Estimated by a model fitted to DFT

the Fm3̄m HoS(100)/P2₁/m HfTe₃(001) interface was studied in ML-r2SCAN+rVV10, where its work of interfacial separation equals 1.08 J/m2. the F4̄3m HfPdSn(110)/I4̄2d CuInTe₂(110) interface was studied in ML-r2SCAN+rVV10, where its work of interfacial separation equals 2.04 J/m2. Within ML-r2SCAN+rVV10, the Pm3̄m AuZn(110)/Fm3̄m NaF(100) interface (remark: this method failed a lab check: work of separation) is found to have a work of interfacial separation of 0.43 J/m2. the P6₃/mmc Er(101̄0)/Fm3̄m Ca(110) interface was studied in ML-r2SCAN+rVV10, where its work of interfacial separation equals 1.45 J/m2.